The room-temperature ML-estimated band gap in cubic Rb2LiYBr6 [Fm-3m] is 5.7 eV.

Here, K3VPt2S8 has an ML-estimated bandgap of 1.27 electron-volts.

% ZrO1.5S0.5: ML-estimated fundamental gap = 3.84 eV

Caption: Ga1.23Fe0.77O3 unit cell. ML-estimated band gap E_g: 2.2 eV.

Chapter 3 focuses on Zn6Te5Cl2, with an ML-estimated band gap of 1.97 eV.

Mg0.19Ni0.81O displays an ML-estimated band gap of 3.85 eV.

Slide 4: TlSSe2 at a glance
ML-estimated band-gap energy: 1.51 eV

For Ba3In2(AsO4)4, the room-temperature ML-estimated volume per atom is 14.8 Å³ per atom.

ML-estimated highest phonon frequency of SrZrF6 is 610 cm⁻¹ at RT.

Ir0.74Re0.26 exhibits an ML-estimated Debye temperature Θ_D of 560 K.

Typical ML-estimated refractive index of K2Zr3Cd3O10: 2.0

Example 2.3. Eu0.1Sr0.9Se has an ML-estimated E_g of 3.1 eV.